Estimates, from a fitted model

For each compound: ML-estimated electron work function [eV]; ML-estimated average atomic volume [Å³]; ML-estimated Debye temperature [K]; ML-estimated highest optical phonon frequency [cm⁻¹]
CH5N2SnCl3 is 5.00 15.35 200 3040
Yb2C is 2.49 21.8 200 390
CeSi6 is 4.22 18.79 450 482
SiW is 4.80 13.92 490 442
InAg9 is 4.30 17.45 200 157
CeY6 is 3.11 33.1 210 154
K2Ce3Te4Cl9 is 4.37 30.7 170 272
BaMg2As2 is 3.85 26.9 320 272
YPr3 is 3.05 33.8 160 129
Ta0.88Zr0.12C is 3.88 11.15 600 680
GeTi2 is 3.82 16.18 480 351